{"formula": "I-42d CuAlS2(101) on top of Fd-3m Si(110)", "xc": "ML-r²SCAN+rVV10 with HSE06 band edges", "VBO (CuAlS2 − Si) [eV]": -0.98}
{"formula": "F-43m GaN(110) on top of R-3m GeSb2Te4(0001)", "xc": "ML-r²SCAN+rVV10 with HSE06 band edges", "VBO (GaN − GeSb2Te4) [eV]": -1.39}
{"formula": "Fm-3m Mg2Si(110) on top of P21/c LaTaO4(100)", "xc": "ML-r²SCAN+rVV10 with HSE06 band edges", "VBO (Mg2Si − LaTaO4) [eV]": 4.51}
{"formula": "R-3m CdCl2(0001) on top of Fm-3m SnF3(110)", "xc": "ML-r²SCAN+rVV10 with HSE06 band edges", "VBO (CdCl2 − SnF3) [eV]": -0.88}
{"formula": "Fm-3m Xe(100) on F-43m CdS(100)", "xc": "ML-r²SCAN+rVV10 with HSE06 band edges", "VBO (Xe − CdS) [eV]": -2.12}
{"formula": "P21/c SrBiO3(010) on top of I4/mmm Ba2ZrO4(001)", "xc": "ML-r²SCAN+rVV10 with HSE06 band edges", "VBO (SrBiO3 − Ba2ZrO4) [eV]": 1.04}
{"formula": "P21/c Ca3WO6(001) on top of P63/mmc MoS2(0001)", "xc": "ML-r²SCAN+rVV10 with HSE06 band edges", "VBO (Ca3WO6 − MoS2) [eV]": -0.96}
{"formula": "P42/mnm ZnF2(100) on top of I41/a SrZnF4(001)", "xc": "ML-r²SCAN+rVV10 with HSE06 band edges", "VBO (ZnF2 − SrZnF4) [eV]": 0.58}
{"formula": "Pm-3m SrZrO3(100) on top of P41212 SiO2(001)", "xc": "ML-r²SCAN+rVV10 with HSE06 band edges", "VBO (SrZrO3 − SiO2) [eV]": 2.02}
{"formula": "Fd-3m La2Zr2O7(110) on top of Fm-3m LiH(100)", "xc": "ML-r²SCAN+rVV10 with HSE06 band edges", "VBO (La2Zr2O7 − LiH) [eV]": -1.94}
{"formula": "P2/c GdTaO4(001) on top of Fm-3m PrN(100)", "xc": "ML-r²SCAN+rVV10 with HSE06 band edges", "remark": "4f levels left out", "VBO (GdTaO4 − PrN) [eV]": -3.39}
{"formula": "Pnma Cs2S(001) on top of P63mc BeO(11-20)", "xc": "ML-r²SCAN+rVV10 with HSE06 band edges", "VBO (Cs2S − BeO) [eV]": 4.09}